Surrogate-model predictions

compound  theory  remark  work of separation [J/m²]
cubic CsF(110) with a cubic YB12(110) overlayer  estimated r2SCAN+rVV10  this method failed a lab check: work of separation  1
L12 ScRh3(100) with a hexagonal TiB2(10-11) overlayer  estimated r2SCAN+rVV10  -  5.2
cubic Mo3Ga(111) with a rhombohedral PtTe(0001) overlayer  estimated r2SCAN+rVV10  -  2.5
cubic BAs(110) with a body-centered tetragonal In(110) overlayer  estimated r2SCAN+rVV10  this method failed a lab check: work of separation  1.2
tetragonal CoPt(001) with an orthorhombic YGe(001) overlayer  estimated r2SCAN+rVV10  -  3.3
B1 NaI(100) with an orthorhombic BaSiO3(001) overlayer  estimated r2SCAN+rVV10  -  0.5
rhombohedral RbPrSe2(10-11) with a hexagonal TiB2(10-11) overlayer  estimated r2SCAN+rVV10  this method failed a lab check: work of separation  0.8
pyrochlore Bi2Ir2O7(110) with an orthorhombic V2C(110) overlayer  estimated r2SCAN+rVV10  -  5.3
Ni(111)/β-NaFeO2-structured LiGaO2(100)  estimated r2SCAN+rVV10  this method failed a lab check: a work of adhesion's change between two substrates  2
orthorhombic Co2Si(100) with a β-W(110) overlayer  estimated r2SCAN+rVV10  -  5.8
cubic YIr2(110) with a tetragonal ZrS(001) overlayer  estimated r2SCAN+rVV10  -  2.7
cubic K2SiF6(111) with an orthorhombic CrB(021) overlayer  estimated r2SCAN+rVV10  this method failed a lab check: work of separation  0.2
tetragonal Ba2Nb5O9(001) with an orthorhombic SrNbO3(010) overlayer  estimated r2SCAN+rVV10  -  2.8
rock-salt MgO(100) with a cubic Cu3NbS4(100) overlayer  estimated r2SCAN+rVV10  -  0.7
Ibam Ba2ZnAs2(010) on Pm-3m TlBr(110)  estimated r2SCAN+rVV10  -  0.7
I4/mmm WSi2(110) on Fd-3m C(111)  estimated r2SCAN+rVV10  this method failed a lab check: work of separation  5.6